ML estimates for known or invented materials (not first-principles results).

At the ML-r2SCAN+rVV10 level, P63/mmc Hf(0001) on Pm-3m FeNi3(110), fit 3 (remark: this method failed a lab check) shows a work of separation (WoS) of 4.7 J/m². According to ML-r2SCAN+rVV10, P6/mmm CoSn(202̄1)/Fddd RuGa₂(111) (remark: this method failed a lab check) has a work of separation (WoS) of 2.7 J/m². At the ML-r2SCAN+rVV10 level, P63/mmc InSe(0001) on F-43m BP(111)B (remark: this method failed a lab check) shows a work of separation (WoS) of 0.3 J/m². According to ML-r2SCAN+rVV10, P63/mmc MoS2(0001) on Pm-3m YAg(111) (remark: this method failed a lab check) has a work of separation (WoS) of 1.5 J/m². At the ML-r2SCAN+rVV10 level, Fm-3m ScS(100) on Pnma Ba3GeO(010) (remark: this method failed a lab check) shows a work of separation (WoS) of 0.8 J/m². At the ML-r2SCAN+rVV10 level, P4/nmm BaHCl(001) on Pnma Nb2C(100) (remark: this method failed a lab check) shows a work of separation (WoS) of 1.0 J/m². According to ML-r2SCAN+rVV10, Im3̄m Li(110)/P6₃/mmc Sc₂O₂S(0001) (remark: this method failed a lab check) has a work of separation (WoS) of 0.9 J/m². At the ML-r2SCAN+rVV10 level, Pm3̄m CoGa(110)/P6₃/mmc WS₂(0001) (remark: this method failed a lab check) shows a work of separation (WoS) of 0.6 J/m². At the ML-r2SCAN+rVV10 level, Fm3̄m ScN(100)/P6̄m2 ZrS(101̄0) (remark: this method failed a lab check) shows a work of separation (WoS) of 0.7 J/m². At the ML-r2SCAN+rVV10 level, Pm3̄m RuAl(100)/P6₃/mmc Be(0001) (remark: this method failed a lab check) shows a work of separation (WoS) of 5.6 J/m². According to ML-r2SCAN+rVV10, Fm3̄m CaO(100)/Pm3̄m LaCd(111) (remark: this method failed a lab check) has a work of separation (WoS) of 1.0 J/m². At the ML-r2SCAN+rVV10 level, Im3̄m Li(110)/P2₁/c La₂SiO₅(010) (remark: this method failed a lab check) shows a work of separation (WoS) of 0.9 J/m². According to ML-r2SCAN+rVV10, Pm3̄m ZrIr₃(110)/Pnma MoO₃(100) (remark: this method failed a lab check) has a work of separation (WoS) of 2.0 J/m². At the ML-r2SCAN+rVV10 level, Fm3̄m Pt(100)/Cc Ga₂Se₃(010) (remark: this method failed a lab check) shows a work of separation (WoS) of 2.1 J/m². At the ML-r2SCAN+rVV10 level, R3̄m KYS₂(0001)/F4̄3m GaN(100) (remark: this method failed a lab check) shows a work of separation (WoS) of 0.8 J/m². According to ML-r2SCAN+rVV10, I-42d CuGaTe2(110) on F-43m LiAlSi(110) (remark: this method failed a lab check) has a work of separation (WoS) of 1.5 J/m².